Estimated by a model fitted to DFT

estimated r2SCAN+rVV10 predicts that rhombohedral NiS (112̄0) on top of antifluorite K₂Te (111) (remark: this method failed a lab check: work of separation) has a work of separation of 0.41 J/m².